Estimates, from a fitted model

# ML-estimated specific resistance [μΩ·cm]; ML-estimated bulk modulus [GPa]; ML-estimated Debye θ [K]
Mo0.99Fe0.01Ni4 = 51 224 425
V2SnOs = 84 201 337
Y3Pd4Ge13 = 74 101 289
Pt2.88Sn0.12O4 = 44.5 236 307
Sr3Sn13Pt4 = 52 75 201
ZrAuGe = 112 139 303
Ni0.1Cr0.9 = 72 183 544
HfSiO = 44.4 200 500